Formula, Functional, Remark, Volumetric mass density [g/cm^3]
Ti₀.₃P₀.₂₈Te₀.₂₄Ba₀.₁₈O₁.₉₆ glass, ML-r²SCAN+rVV10, a learned potential made the glass, 4.25
amorphous Zn17.4In13.2Zr5.8Sn5O58.7, ML-r²SCAN+rVV10, a learned potential made the glass, 6.19
Ni₀.₇₁W₀.₁₆Sc₀.₁₃ glass, ML-r2SCAN meta-GGA, a learned potential made the glass, 10.10
Ti₀.₇₁B₀.₂₉ glass, ML-r2SCAN meta-GGA, a learned potential made the glass, 4.49
amorphous Hf32Se68, ML-r²SCAN+rVV10, a learned potential made the glass, 7.80
amorphous La79Mg21 oxynitride with 13% N, ML-r²SCAN+rVV10, a learned potential made the glass, 5.79
amorphous Hf44Si29Al27 oxide, ML-r²SCAN+rVV10, a learned potential made the glass, 5.81
Sn₀.₅In₀.₃₂Al₀.₁₈O₁.₇₅ glass, ML-r²SCAN+rVV10, a learned potential made the glass, 6.23
Se₀.₅₂In₀.₄₈ glass, ML-r²SCAN+rVV10, a learned potential made the glass, 5.87
amorphous Sn56Ga27In17 oxide, ML-r²SCAN+rVV10, a learned potential made the glass, 6.38
Al₀.₇₃Sr₀.₂₇O₁.₃₆ glass, ML-r²SCAN+rVV10, a learned potential made the glass, 3.43
Se₀.₅₁Ge₀.₂₇In₀.₂₂ glass, ML-r²SCAN+rVV10, a learned potential made the glass, 5.27
Te₀.₄₅Ge₀.₂Se₀.₂Sb₀.₁₅ glass, ML-r²SCAN+rVV10, a learned potential made the glass, 5.29
Se₀.₇₇As₀.₁₂Ge₀.₁₁ glass, ML-r²SCAN+rVV10, a learned potential made the glass, 4.24
B₀.₅₇Nb₀.₄₃O₁.₉₃ glass, ML-r²SCAN+rVV10, a learned potential made the glass, 3.20
silicon phosphorus strontium oxynitride glass (Si₀.₈₅P₀.₁₁Sr₀.₀₄O₁.₁₈₁N₀.₅₅₆), ML-r²SCAN+rVV10, a learned potential made the glass, 2.64